Values estimated by a neural network for possibly hypothetical materials (not first-principles results).

MgInAlTiN4 (Pc) by ML-DFT-HSE06 -> estimated band gap E_g 3.98 eV
K2Pt3SnS6 (P4/nmm) by ML-DFT-HSE06 -> estimated band gap E_g 2.21 eV
CaCdFeTaO6 (R3) by ML-DFT-HSE06 -> estimated band gap E_g 3.87 eV
Sc4GeC2Sb (P-6m2) by ML-DFT-HSE06 -> estimated band gap E_g 0.00 eV
LiAgPbBr4 (Imma) by ML-DFT-HSE06 -> estimated band gap E_g 3.67 eV
Al2GaMo12N15 (P4/m) by ML-DFT-HSE06 -> estimated band gap E_g 0.00 eV
Ta2Ni12Ge3S8 (C2/m) by ML-DFT-HSE06 -> estimated band gap E_g 0.00 eV
FrRb2AsS4 (I-42m) by ML-DFT-HSE06 -> estimated band gap E_g 3.29 eV
LiCr11GaFeSi25 (P3m1) by ML-DFT-HSE06 -> estimated band gap E_g 0.31 eV
Tl9Co4Ag2Br24 (C2/m) by ML-DFT-HSE06 -> estimated band gap E_g 0.00 eV
ScNiBi (F-43m) by ML-DFT-HSE06 -> estimated band gap E_g 0.31 eV
InGa2AlO6 (C2/m) by ML-DFT-HSE06 -> estimated band gap E_g 4.06 eV
CrMoSe2S2 (Pmc21) by ML-DFT-HSE06 -> estimated band gap E_g 0.75 eV
Sr4As2O (I4/mmm) by ML-GW (G0W0@r2SCAN) -> estimated band gap E_g 2.30 eV
Zn3FeGaO6 (R3m) by ML-GW (G0W0@r2SCAN) -> estimated band gap E_g 2.70 eV
Zn2AuSbO6 (P42/mmc) by ML-DFT-HSE06 -> estimated band gap E_g 2.52 eV